These calculated values have been blurred a little, so none is exact.

Our approximate r²SCAN estimate of the energy to move the impurity from the main interface site to the Ga site in the fifth GaN atomic layer for Mn incorporated on Ga or In sites at the In₀.₂₅Ga₀.₇₅N/GaN(0001) heterojunction interface (2.85×10¹⁴ per cm²) (remark: a nearly equal site gives another shift) is about 0.12 eV.
Q: What is the approximate r²SCAN three-dimensional migration energy for interstitial indium (Inᵢ) diffusion in zinc-blende ZnTe (q = +1) (remark: The lowest form's or the saddle's largest moves, in the smaller cell and then in HSE06, add up to over 0.8 Å, so HSE06's value is less sure)? A: about 1.14 eV.
The approximate r²SCAN prediction for the vacancy formation energy of diffusion of niobium-site molybdenum via niobium vacancies in bcc Nb is about 2.34 eV.
The trap level Et − Ev (0/-) obtained with approximate r²SCAN for the boron–oxygen complex (B_Si–Oᵢ) in β-Si₃N₄ (remark: B_Si–O_i(0) can rearrange into a lower defect; B_Si–O_i can rearrange into a lower defect) is about 0.49 eV.
Evaluating the three-dimensional migration energy for diffusion of rhodium-site zirconium via rhodium vacancies in fcc Rh with approximate r²SCAN gives about 2.05 eV.
Note on interstitial manganese (Mnᵢ) diffusion in cuprite Cu₂O (q = +1, unpaired electrons: 4) (remark: In r2SCAN a form with the displaced host atom further from the guest, or the host further rearranged, lies up to 0.3 eV below the lowest compact form): three-dimensional migration energy with approximate r²SCAN is 0.6 eV.
Checked the approximate HSE binding energy Eb for neutral pair from neutral constituents (isolated defects minus complex) for the boron–scandium complex (B_C–Sc_Si) in 4H-SiC (P6₃mc) (remark: B_C–Sc_Si can rearrange into a lower defect) and got about 1.92 eV.
If approximate r²SCAN is used for Be incorporated on Al or In sites at the In₀.₅Al₀.₅As/InP(001) heterojunction interface (1.43×10¹⁴ per cm²), the resulting energy to transfer the dopant from the InP interior to the interface is about -0.13 eV.
The approximate HSE value of the binding energy Eb for C_Ga• + C_N′ → (C_Ga–C_N)× (isolated defects minus complex) for the carbon–carbon complex (C_Ga–C_N) in wurtzite GaN (P6₃mc) is 1.64 eV.
The binding energy Eb for neutral pair from neutral constituents (isolated defects minus complex) that approximate HSE assigns to Al on Zn's site next to Mg on Zn's site in InGaZnO4 (P2/m, an ordered alloy) is -0.07 eV.
Property: GB segregation energy E_seg per defect; system: the Rh Σ7(123) GB with interstitials H (site 1) and S (site 3) plus substitutional solutes H (expanded site) and P (compressed site); approximate r2SCAN (VASP, on a learned potential's structure, cutoff ev: 450, mesh ang: 32, semicore: True) value: about -1.11 eV.
Property: valence band step from the substrate to the film; system: a rhombohedral gallium oxide (0001)/B3 aluminum antimonide (111)B stack; approximate r2SCAN+rVV10 with HSE06 band edges value: -3.77 eV.
Modelling a vacancy of Ga next to a vacancy of N in wurtzite GaN (P63mc) with approximate r²SCAN, one finds that the trap level Et − Ev (0/-) is 0.73 eV.
For a system consisting of an orthorhombic Cd₂GeAs₄(001)/trigonal erbium oxyselenide (011̄1) stack (remark: 4f levels left out), the approximate r2SCAN+rVV10 with HSE06 band edges conduction band step from the substrate to the film is about -1.06 eV.
The short answer is that the approximate r²SCAN three-dimensional migration energy for Co migration by the interstitial mechanism in SrTiO3 (I4/mcm, tetragonal, charge +2, unpaired electrons: 1) (remark: The search reached its limit of time before it had tried every likely hop, so a lower path is likelier than usual; If the spin changes on the way, to 3 unpaired electrons, the barrier in r2SCAN could be as low as 1.56 eV; If the spin changes on the way, to 3 unpaired electrons, the barrier in HSE06 could be as low as 1.48 eV) is 1.70 eV.
For interstitial indium (Inᵢ) diffusion in polar orthorhombic HfO₂ (q = +1), the approximate r²SCAN upper bound on the 3D migration barrier is about 2.1 eV.
What does approximate HSE give for the highest transition-state energy among solute hops of diffusion of sulfur-site nitrogen via sulfur vacancies in bulk 2H-WS₂ (q = -1)? 3.48 eV.
For reference, the approximate HSE06 (Ansatz, unrelaxed) electron injection barrier shift for P for Si in plane 3 (site 1, with 1 Ge and 3 Si as neighbours) at a contact of amorphous Ti0.33(Si,Ge)0.67 on Si0.5Ge0.5, sample 3 is about -1.0 eV.
